Learned estimates of DFT results (not simulated directly):

Compound & Symmetry & Functional & Remark & Result \\
\hline
SmGa3Si(110) slab & P4mm & an ML model of the study of adsorption in HSE06 (starting from r²SCAN's structures) & - & sulfur adsorption energy calculated with the HSE06 hybrid functional -1.45 eV \\
Al2NbMo2(10-14) slab & R-3m & ML-RPBE & - & energy of adsorption of CO (GGA-RPBE) -1.71 eV \\
ScFe2Sn & Fm-3m & ML-r2SCAN & - & room-temperature resistivity 57 micro-ohm cm \\
cubic YIr2(110) with an orthorhombic LaGaO3(001) overlayer & - & ML-r²SCAN+rVV10 & this method failed a lab check & work of separation 2.67 J/m^2 \\
largely disordered La3Mg/a-HfO2, interfacial oxygen 7 nm⁻² & - & ML-r2SCAN & a learned potential made the glass & W_sep (unrelaxed) 3.43 J/m^2 \\
La2Y3Ga2O2 & Imma & ML-r²SCAN+U & - & bulk elastic modulus 76 GPa \\
ScPtCu & Cmcm & ML-r²SCAN, quasi-harmonic to first order & - & r²SCAN orientation-averaged coefficient of linear thermal expansion at 300 K 12.2 ppm/°C \\
Sc3Ir7 & Amm2 & ML-r2SCAN & - & ΔHf -0.73 eV atom⁻¹ \\